rhombohedral NiPt (R-3m, no. 166), (10-14)-oriented surface by ML-DFT-r2SCAN => electron work function 5.01 eV